Crystal  Theory  Remark  Young's modulus of elasticity [GPa]
74TeO₂·26HfO₂ glass  ML-r2SCAN+rVV10  a learned potential made the glass  56
54.5Ta₂O₅·24.1La₂O₃·21.4TiO₂ glass  ML-r2SCAN+rVV10  a learned potential made the glass  89
Ge₁₁Sb₈Te₈₁ glass  ML-r2SCAN+rVV10  a learned potential made the glass  20
glassy Co₇₈Fe₈Zr₅B₉  ML-r²SCAN  a learned potential made the glass; the modulus is about 15% above a fully relaxed glass's  155
36.1In₂O₃·42.2SnO₂·21.8GeO₂ glass  ML-r2SCAN+rVV10  a learned potential made the glass  108
B₀.₃₈Al₀.₃₁Ta₀.₃₁O₁.₄₅₅N₀.₂₃₇ glass  ML-r2SCAN+rVV10  a learned potential made the glass  94
Ge₁₀Si₁₅Te₁₅S₆₀ glass  ML-r2SCAN+rVV10  a learned potential made the glass  13
amorphous Ti45In43As12 oxide  ML-r2SCAN+rVV10  a learned potential made the glass  106
Ge₃₁As₅₄Te₁₅ glass  ML-r2SCAN+rVV10  a learned potential made the glass  37
amorphous Zr84La13Nb3 oxide  ML-r2SCAN+rVV10  a learned potential made the glass  128
amorphous Sn46Zn37Ge17 oxide  ML-r2SCAN+rVV10  a learned potential made the glass  108
49.3B₂O₃·50.7SiO₂ glass  ML-r2SCAN+rVV10  a learned potential made the glass  33